Formula	Symmetry	System	Theory	Remark	Result
monoclinic Y$_2$CoAlO$_6$	P2$_1$/c	-	ML-r2SCAN+U	without LO-TO splitting	top optical phonon 719 cm-1
Mo(SeO4)2	P1	-	ML-r2SCAN+U	-	hole mass 7.2 m_e
Fm-3m Au(111) on Cmc21 Cs2S3(110)	-	-	ML-r2SCAN+rVV10 with HSE06 band edges	this method failed a lab check	electron barrier 1.66 eV
monolayer WSe2 on TaSe2	-	-	ML-r2SCAN+rVV10	-	unrelaxed work of separation 0.32 J/m²
monoclinic C$_{12}$H$_{14}$O$_4$S	P2$_1$	-	ML-r2SCAN+rVV10	-	predicted band gap 3.91 eV
Zr4N	Pm-3m	(211) surface	ML-DFT (r2SCAN)	-	surface energy 2.00 J/m2
silver(100)/1L-BiOI junction	-	-	ML-r2SCAN+rVV10 with HSE06 band edges	this method failed a lab check	electron barrier -0.57 eV
monoclinic Tl$_2$TcBr$_4$F$_2$	C2/m	-	ML-r2SCAN+rVV10	-	mean electron mass 6.9 m_e
zirconium nitride (100)/1L-SnSe junction	-	-	ML-r2SCAN+rVV10 with HSE06 band edges	this method failed a lab check	electron barrier 0.18 eV
MgIr–a-ZrO$_2$ interface	-	-	ML-DFT (r2SCAN)	a learned potential made the glass; this method failed a lab check	effective work function 3.69 eV
film of WNi$_4$ on CdZnTe$_2$(110)	-	-	ML-DFT (r2SCAN)	-	interface energy 1.23 J/m²
NaMnHPo	P-1	-	ML-r2SCAN+rVV10	-	shear modulus 12.1 GPa
diyttrium carbide (0001)/cubic carbon(111)	-	-	ML-r2SCAN+rVV10 with HSE06 band edges	this method failed a lab check	electron barrier 4.22 eV
film of VNi$_2$ on aluminum nitride (0001)	-	-	ML-DFT (r2SCAN)	-	interface energy 2.64 J/m²
a-Se-Si-Ge-Sb (24 at.% Si, 13 at.% Ge and 8 at.% Sb, balance Se)	-	-	ML-r2SCAN with HSE06's shift	a learned potential made the glass; this method failed a lab check	predicted Tauc gap 1.52 eV
a-SiO$_2$/(B,Sc)O$_x$/a-HfO$_2$ (B:Sc = 50:50 in the interlayer)	-	-	ML-DFT (r2SCAN)	a learned potential made the glass; this method failed a lab check; the HfO2 is largely crystalline	threshold shift -0.173 V
monoclinic Ag$_2$Mg$_3$F$_8$	C2/m	-	ML-hybrid DFT (HSE06)	-	predicted band gap 4.41 eV
tetragonal BaSrAg$_2$Se$_2$F$_2$	P4mm	-	ML-r2SCAN+rVV10	-	bulk modulus 59 GPa
InGaAs (50% In)/Al$_{0.25}$Ga$_{0.75}$As$_{0.375}$P$_{0.625}$ heterostructure, strained to In$_{0.25}$Al$_{0.75}$As (001)	-	-	ML-HSE06 with spin–orbit coupling	this method failed a lab check	electron barrier from the first layer into the second 0.50 eV
rhombohedral Zn$_3$Ga$_7$Fe$_7$O$_{24}$	R3	temperature: 300 K	ML-r2SCAN+U	-	isotopically pure lattice thermal conductivity 9.2 W/(m K)
monoclinic Sr$_2$MgTeO$_6$	P2$_1$/c	(11$\bar{2}$) surface plane	ML-DFT (r2SCAN)	-	surface energy 1.44 J/m2
orthorhombic SrReInPt$_2$	Imm2	-	ML-DFT (r2SCAN)	-	plasma frequency 3.77 eV
monoclinic Gd$_2$Ir$_2$Hg	C2/c	V$_\text{Gd}^{0}$, Gd-rich	ML-DFT (PBEsol)	-	defect formation energy 3.67 eV
tetragonal WPt$_2$Ag	P4/mmm	-	ML-DFT (r2SCAN)	-	plasma frequency 6.12 eV